Surrogate-model predictions

crystal & symmetry & case & functional & remark & result \\
\hline
o-hafnium(IV) oxide & Pca2$_1$ & (P$_\text{Hf}$–Mg$_\text{Hf}$) defect complex & ML-estimated HSE06 & - & binding energy of the complex (> 0 is attractive) for Mg$_\text{Hf}^{×}$ + P$_\text{Hf}^{•}$ → (Mg$_\text{Hf}$–P$_\text{Hf}$)$^{•}$ 1.18 eV \\
4H-carborundum & P6$_3$mc & (Ni$_\text{i}$–Ga$_\text{Si}$) defect complex & surrogate HSE06 & - & binding energy of the complex (> 0 is attractive) for Ga$_\text{Si}$′ + Ni$_\text{i}^{•}$ → (Ga$_\text{Si}$–Ni$_\text{i}$)$^{×}$ 0.84 eV \\
α-aluminum(III) oxide & R$\bar{3}$c & (Cu$_\text{i}$–V$_\text{O}$) defect complex & ML-HSE06 & shallow levels aren't counted & (0/1-) level relative to the valence band maximum 6.95 eV \\
monoclinic zirconium(IV) oxide & P2$_1$/c & (V$_\text{Zr}$–Y$_\text{Zr}$) defect complex & ML-predicted HSE06 & - & binding energy of the complex (> 0 is attractive) for neutral defects 0.03 eV \\